| Formula | Symmetry | System | Theory | Defect formation enthalpy ΔHf [eV] |
|---|---|---|---|---|
| HfTi2PdN | P4/mmm | neutral Ti vacancy, Ti-rich | ML-r²SCAN | 2.77 |